Estimates for ideal, clean interfaces

We ran estimated r2SCAN+rVV10 on trigonal Co2AlSi2 (11-20) grown on tetragonal AgInS2 (110) (remark: this method failed a lab check: work of separation) and found that its separation work is 1.38 J/m^2.
When cubic RuAl (111) grown on cubic LaCd (111) is calculated with estimated r2SCAN+rVV10, the separation work is 3.76 J/m^2.